BaInAu4 [No. 191] | ML-DFT-r2SCAN | predicted band gap Eg 0.00 eV
Mg3HfZr12 [P4/mmm] | ML-DFT-r2SCAN | predicted band gap Eg 0.00 eV